Surrogate-model predictions

1. cubic BN, interstitial Br atoms, q = -1: surrogate r2SCAN activation energy for migration 2.54 eV
2. MoS2 (P63/mmc), interstitial bromine diffusion, bulk 2H, charge +3: surrogate r2SCAN kinetic barrier to long-range diffusion 1.06 eV
3. Al2O3, Cr_int with charge +2, θ-phase: ML-predicted HSE06 hopping barrier for long-range diffusion 0.73 eV
4. Sc2O3 (Ia-3), Sn migration by the interstitial mechanism, bixbyite, charge +2: ML-estimated HSE06 migration barrier 1.65 eV